Machine-learning estimates, not calculations

| Crystal | Theory | Remark | Separation work [J m-2] |
|---|---|---|---|
| ruthenium ditelluride (100) with a tetragonal barium titanate (100) overlayer | estimated r2SCAN+rVV10 | - | 0.53 |
| scandium antimonide (100) with a dimolybdenum nitride (001) overlayer | estimated r2SCAN+rVV10 | - | 2.81 |
| Im-3m Li(110) on P-1 Ca2V2O7(100) | estimated r2SCAN+rVV10 | this method failed a lab check: work of separation | 1.71 |
| I4/m Hf5Te4(100) on Pm-3m Na3OCl(110) | estimated r2SCAN+rVV10 | this method failed a lab check: work of separation | 0.24 |